Output of a DFT surrogate (not first-principles results)

[ML-r2SCAN] ScPt3–AlGaSb2(001) interface: interface energy = 0.22 J/m²
[ML-r2SCAN+rVV10 with HSE06 band edges] 1L-Sb2Te3 contacted by As(0001) (remark: this method failed a lab check): electron barrier = -0.11 eV
[ML-r2SCAN+rVV10 with HSE06 band edges] tetragonal BaO2(001) covered by tetragonal TiAl(110) (remark: this method failed a lab check): electron barrier = 2.06 eV
[ML-r2SCAN+rVV10] film of tetragonal V3S(100) on monoclinic HgCdO2(100) (remark: this method failed a lab check): work of separation = 3.32 J/m²
[ML-r2SCAN] monoclinic Ca2LaZrTi2Pt6 in C2/m: bulk modulus = 113 GPa
[ML-r2SCAN with hybrid band edges] Ge covered by a-Si0.8Nb0.2O2.1 (remark: a learned potential made the glass; this method failed a lab check): electron barrier = 2.68 eV
[ML-r2SCAN+rVV10] tetragonal ordered Cd0.5Zn0.5S in P4_122 (remark: without LO-TO splitting): top optical phonon = 337 cm-1
[ML-r2SCAN] melt-quenched amorphous SiBAlON (29.3 at.% Si, 5.9 at.% B, 3.9 at.% Al, 35.9 at.% O and 25 at.% N) (remark: a learned potential made the glass): static dielectric constant = 5.72
[ML-r2SCAN] orthorhombic Fr3AsSe4 in Pnma, neutral selenium vacancy defect, selenium-rich environment: defect formation energy = 0.85 eV
[ML-r2SCAN] cubic Sr3Hf2MgZr2O12 in Fm-3m, temperature: 300 K: isotopically pure lattice thermal conductivity = 3.07 W/(m K)
[an ML model of the study of a defect (r2SCAN, against HSE06's band edges)] orthorhombic LaYSiB6S14 in Pmc2_1, hydrogen interstitial (remark: further charges may be stable): defect's formation energy in mid-gap, under the growth that favours it = 1.46 eV
[ML-r2SCAN] cubic La6UN8 in Fm-3m: bulk modulus = 126 GPa
[ML-r2SCAN+rVV10] AlGeSbO6 in P42nm: mean electron mass = 0.33 m_e
[ML-DD-RSH-CAM] trigonal Ag2InGaO4 in P-3m1, tin substitutional on indium (remark: further charges may be stable): transition level above valence band (+1/0) = 2.40 eV
[ML-r2SCAN] monoclinic K2LiAsO4 in C2/m: static permittivity = 7.3
[ML-r2SCAN with HSE06 band edges] orthorhombic BaMgF4 (barium magnesium fluoride) in Cmc2_1, barium interstitial (remark: further charges may be stable): transition level above valence band (+1/0) = 8.35 eV
[ML-r2SCAN with HSE06 band edges] Ni4B3 on AlP(001) (remark: this method failed a lab check): electron barrier = 0.71 eV
[ML-r2SCAN with HSE06 band edges] orthorhombic Ba3PN in Pnma, silicon substitutional on nitrogen (remark: further charges may be stable): transition level above valence band (0/-1) = 0.95 eV
[ML-HSE06 + SOC] junction between Al0.125Ga0.875As0.5625P0.4375 and In0.375Al0.25Ga0.375P grown on GaAs(110) (remark: this method failed a lab check): hole barrier from the first layer into the second = 0.38 eV
[ML-r2SCAN] NbAsO3 in P21/m, neutral As vacancy, As-rich: defect formation energy = 0.96 eV
[ML-r2SCAN+U] monoclinic C8H10BrN3O2 in Cc: estimated band gap = 3.02 eV
[ML-r2SCAN+rVV10 with HSE06 band edges] NaTaO3(001)–Cu3Au(111) interface: electron barrier = 0.30 eV
[ML-r2SCAN+rVV10] melt-quenched amorphous hafnium tantalum aluminum oxide (Hf0.44Ta0.44Al0.12O2.16) (remark: a learned potential made the glass): Young's modulus = 120 GPa
[ML-r2SCAN] ZnAs2Cl2 in P2/m: estimated band gap = 1.71 eV
[ML-r2SCAN] orthorhombic Ca3Fe3Al8 in Immm, (123)-oriented surface: work function = 3.74 eV
[ML-r2SCAN+rVV10] Ta-terminated Ta2AlC(0001)–Cu(111) interface (remark: this method failed a lab check): work of separation = 4.43 J/m²
[ML-r2SCAN] cubic YLu2 in Fd-3m: phonon-limited resistivity at 300 K = 69 μΩ cm
[ML-r2SCAN] Zr in Al at 650 K: free energy of segregation to grain boundaries = -0.43 eV
[ML-r2SCAN] orthorhombic Sr3RhZn2 in Pnma, (111)-oriented surface: work function = 2.46 eV
[ML-r2SCAN+D3] melt-quenched amorphous Se-Sb-Ge (24 at.% Sb and 4 at.% Ge, balance Se) (remark: a learned potential made the glass): estimated gap without tail states = 1.12 eV
[ML-HSE06 + SOC] junction between InP0.8125As0.1875 and In0.8125Al0.1875As0.6875P0.3125 grown on InP(001) (remark: this method failed a lab check): electron barrier from the first layer into the second = 0.02 eV
[ML-r2SCAN+rVV10] monoclinic Fr2PbZrSe4 in C2/c: mean electron mass = 1.05 m_e